Surrogate-model predictions

compound & space group & system & functional & result \\
\hline
beta-Si3N4 & - & 1NN complex of the Na_i defect with the Si monovacancy & estimated HSE06 & binding energy (positive if they attract) (v_Si(-1) + Na_i(+1) → v_Si–Na_i(0)) 2.18 eV \\
4H-SiC & - & Cl at an interstitial site and N at an interstitial site on neighbouring sites & ML-predicted HSE06 & charge-conserving binding energy for Cl_i(+1) + N_i(+1) → Cl_i–N_i(+2) 0.96 eV \\
AsGa & - & Li interstitial complexed with a vanadium interstitial & surrogate hybrid DFT (HSE06) & binding energy (energy released on pairing) for neutral defects 0.36 eV \\
alpha-Al2O3 & R-3c & W_Al-V_O complex & ML-HSE06 & binding energy (positive if they attract) (between neutral defects) 1.69 eV \\